Surrogate-model predictions (not simulated directly)

Cr3F5O (P-1, triclinic); ML-DFT-r2SCAN; hole mass: 11 m_e